Task: estimate the ML-r2SCAN+U result for Co2As2O7 (P1).
Answer: m_h* 19.8 m_0

Q: What does ML-r2SCAN+rVV10 give for Rb2TaBr2F4 (I4/mmm)?
A: The m_h* is 15.0 m_0.

Q: What does ML-r2SCAN+rVV10 give for Fr3Ca2I2Br5 (I4/mmm)?
A: The m_h* is 3.6 m_0.

Q: What does ML-r2SCAN give for CsRh(SO4)2 (P21/c)?
A: The m_h* is 6.3 m_0.

Q: What does ML-HSE06 with spin-orbit coupling where it matters, averaged at 300 K give for MgBe2Te3 (Imm2) (carriers: holes)?
A: The average hole effective mass (HSE06) is 0.45 m_0.

Q: What does ML-r2SCAN give for Cs5LiBe3H12 (P3)?
A: The m_h* is 3.7 m_0.

Task: estimate the ML-r2SCAN result for K5Bi2F12 (C2/m).
Answer: m_h* 10.3 m_0

Task: estimate the ML-r2SCAN result for Sc6SeO12 (R-3).
Answer: m_h* 4.2 m_0

Task: estimate the ML-r2SCAN+U result for NaFe(SO3)2 (Pnma).
Answer: m_h* 4.2 m_0

Task: estimate the ML-r2SCAN result for Nd2YIn3O9 (C2).
Answer: m_h* 2.54 m_0

Q: What does ML-r2SCAN give for K4Ta2O7 (C2/m)?
A: The m_h* is 6.6 m_0.

Task: estimate the ML-r2SCAN+U result for Zn2Ni3O8 (P4_332).
Answer: m_h* 6.7 m_0

Q: What does ML-r2SCAN+rVV10 give for C4H6N2O7SBa (P-1)?
A: The m_h* is 12.1 m_0.

Q: What does ML-r2SCAN+rVV10 give for Sr3AlP3 (Pnma)?
A: The m_h* is 1.00 m_0.

Task: estimate the ML-r2SCAN result for C10H22PPt (P-1).
Answer: m_h* 13.8 m_0

Task: estimate the ML-r2SCAN+rVV10 result for SrIn4Se9 (P-3m1).
Answer: m_h* 1.60 m_0